Mg9In4Sn2Pd9 [P4mm]
functional: ML-r2SCAN
ε″ (interband, 1.5 eV): 17

VMoNiRu [Pmmm]
functional: ML-r2SCAN
ε″ (interband, 1.5 eV): 49

Zn6Ni4Te3S10 [P4_2/mcm]
functional: ML-r2SCAN
ε″ (interband, 1.5 eV): 9

CaScAl12Pd12Ru12 [P-4]
functional: ML-r2SCAN
ε″ (interband, 1.5 eV): 25

CrAu14In [Amm2]
functional: ML-r2SCAN
ε″ (interband, 1.5 eV): 16

MgIrGa4 [Pmma]
functional: ML-r2SCAN
ε″ (interband, 1.5 eV): 26

BaSr8PtSe2 [Cmcm]
functional: ML-r2SCAN
ε″ (interband, 1.5 eV): 10

MnZn4 [I4/mmm]
functional: ML-r2SCAN
ε″ (interband, 1.5 eV): 25

La8Ir4Au [R-3m]
functional: ML-r2SCAN
ε″ (interband, 1.5 eV): 21

YAg2Au4Ga [R-3m]
functional: ML-r2SCAN
ε″ (interband, 1.5 eV): 30

Pt3ZnGa2 [P4/mmm]
functional: ML-r2SCAN
ε″ (interband, 1.5 eV): 12

SrNiZnGa2 [P4/mmm]
functional: ML-r2SCAN
ε″ (interband, 1.5 eV): 23

La2Pd2Zn [P4/mbm]
functional: ML-r2SCAN
ε″ (interband, 1.5 eV): 20

Ba3Zn46Cu14Sn7 [Pmmm]
functional: ML-r2SCAN
ε″ (interband, 1.5 eV): 41

Sc5AgAl4 [P4/mmm]
functional: ML-r2SCAN
ε″ (interband, 1.5 eV): 31

ZrCoPd2 [P4/mmm]
functional: ML-r2SCAN
ε″ (interband, 1.5 eV): 29